Machine-learning estimates, not calculations

Q: What does estimated HSE06 give for interstitial Li adjacent to an extra O atom between lattice sites in α-Al2O3 (remark: shallow levels aren't counted)?
A: The +1/-1 charge-state transition energy above the VBM is 3.7 eV.

Q: What does surrogate HSE06 give for the Si_C-K_i pair in 4H-SiC (remark: shallow levels aren't counted)?
A: The transition level above valence band (+2/+1) is 0.01 eV.